Within ML-r2SCAN, an Ir3W gate on a-HfO2, interfacial oxygen 7 nm⁻² (remark: a learned potential made the glass) is found to have a unrelaxed work of separation of 2.38 J/m². amorphous Pd65B29Zr6 oxide was studied in ML-r2SCAN with HSE06's shift (remark: a learned potential made the glass; this method failed a lab check), where its predicted Tauc gap equals 3.35 eV. amorphous Ge21In22Sb5Se52 was studied in ML-r2SCAN with HSE06's shift (remark: a learned potential made the glass; this method failed a lab check), where its predicted Tauc gap equals 0.80 eV. Within ML-PBEsol, the (11-20) surface of YPdAl4 (space group P-6m2) is found to have a work function of 4.23 eV. Br8 H2 Mo1 Rb1 (space group P-1, no. 2) was studied in ML-r2SCAN+U+rVV10, where its hole mass equals 2.53 m_e. In1 N3 Sn1 Sr1 (space group Cc, no. 9) was studied in ML-HSE06, where its energy of formation equals -0.20 eV/atom. Within ML-r2SCAN, Ca6GaFe3N8 (space group Pmm2) is found to have a mean electron mass of 3.2 m_e. Cs3K4Na2Tl3Cl12 (space group C2/m) was studied in ML-r2SCAN+rVV10, where its energy of formation equals -1.96 eV/atom. amorphous Hf59B25Mg10Ge6 oxide was studied in ML-r2SCAN with HSE06's shift (remark: a learned potential made the glass; this method failed a lab check), where its predicted Tauc gap equals 5.64 eV. The (101) surface of Rh1 Sb3 Th1 (space group Pbcm, no. 57) was studied in ML-r2SCAN, where its work function equals 4.30 eV. S vacancy hopping in Cr1 Nb1 S6 Sn2 (space group C2/m, no. 12) (ion charge: -2, path: the easiest) was studied in ML-HSE06 on a learned potential's paths, where its migration barrier equals 0.86 eV. Within ML-r2SCAN, amorphous Ga0.65Nb0.35O1.85 (remark: a learned potential made the glass) is found to have a static dielectric constant of 13.9. an indium fluoride (01-12) (R-3c)/indium monoselenide (0001) (P-6m2) stack was studied in ML-r2SCAN+rVV10 with HSE06 band edges, where its valence offset (film less substrate) equals -5.11 eV. Within ML-HSE06, Br1 Lu1 Po1 (space group R-3m, no. 166) is found to have a predicted band gap of 1.67 eV. Within ML-r2SCAN, amorphous Al80Zr13Ta7 oxide (remark: a learned potential made the glass) is found to have a static dielectric constant of 11.1. YIn on top of c-BN(110) was studied in ML-r2SCAN, where its interface energy equals 2.37 J/m². the Cu2ZnSiTe4(001) (I-42m)/indium antimonide (100) (F-43m) interface was studied in ML-r2SCAN+rVV10 (remark: this method failed a lab check), where its work of separation equals 0.90 J/m². amorphous B40Co54P6 was studied in ML-r2SCAN (remark: a learned potential made the glass), where its formation energy equals -0.08 eV/atom. C on N's site in BN (space group P63/mmc) was studied in ML-HSE06 (remark: further charges may be stable), where its transition level above valence band (+1/0) equals 0.07 eV. Within ML-r2SCAN, MgAlCu4 (space group F-43m) is found to have a shear modulus of 47.2 GPa. Ag1 K2 P1 (space group Cmcm, no. 63) was studied in ML-r2SCAN, where its static permittivity equals 10.7. The (011) surface of Ag1 Ge4 Li1 O8 Y2 (space group P-1, no. 2) was studied in ML-r2SCAN, where its surface energy equals 0.53 J/m2. Al0.25Ga0.75As/Si0.34375Ge0.65625 on a (001) In0.375Al0.625As substrate was studied in ML-HSE06 + SOC (remark: this method failed a lab check), where its electron barrier from the first layer into the second equals -0.27 eV. Within ML-r2SCAN, Ag3 Se1 Te1 (space group R32, no. 155) is found to have a plasma frequency of 2.41 eV. CoCl2·6H2O (space group C2/m, no. 12) was studied in ML-r2SCAN+U (remark: without LO-TO splitting), where its top optical phonon equals 3775 cm-1. Within ML-r2SCAN, Ga1 K3 S3 (space group P21/c, no. 14) (remark: without LO-TO splitting) is found to have a top optical phonon of 375 cm-1. Within an ML model of a learned potential, amorphous Si86La12Al2 oxynitride with 29% N is found to have a density of 3.09 g/cm³. Within ML-HSE06, Hf1 O6 Ti4 (space group R-3m, no. 166) is found to have a predicted band gap of 0.08 eV. Within ML-HSE06, C replacing N in Hf1 K4 Mg4 N10 Re2 (space group P-4, no. 81) (remark: further charges may be stable) is found to have a transition level above valence band (+1/0) of 0.48 eV. The (010) surface of B1 N2 Ta6 (space group Pc, no. 7) was studied in ML-r2SCAN, where its work function equals 3.97 eV. Within ML-r2SCAN+U+rVV10, Mg4 O1 Se7 Sn2 (space group P212121, no. 19) (remark: without LO-TO splitting) is found to have a top optical phonon of 532 cm-1. Within ML-r2SCANh, Mn2 Nb1 O12 V3 (space group P2/m, no. 10) is found to have an energy of formation of -2.55 eV/atom.